Neural-network predictions for materials that may not exist (not first-principles results).

1. NdS2 [P21/c], (100) surface: ML-RPBE C adsorption energy (RPBE) 4.8 eV
2. Lu2MgPd2 [No. 127], (201) slab: an ML model of the study of adsorption in HSE06+D4 (starting from r2SCAN's structures) E_ads(H) from HSE06+D4 -0.8 eV